Q: What does ML-DFT (r2SCAN) give for La8GeSe4S3 (R-3m, no. 166)?
A: The interband imaginary permittivity ε″ at 0.5 eV is 45.2.

Task: estimate the ML-DFT (r2SCAN) result for CuNiB4 (Cmmm, no. 65).
Answer: interband imaginary permittivity ε″ at 0.5 eV 32.3

Q: What does ML-DFT (r2SCAN) give for Sr2MnAgC (P4/mmm)?
A: The interband imaginary permittivity ε″ at 0.5 eV is 31.2.

Task: estimate the ML-DFT (r2SCAN) result for Mg2Ni2RhZn5 (P4/mbm).
Answer: interband imaginary permittivity ε″ at 0.5 eV 83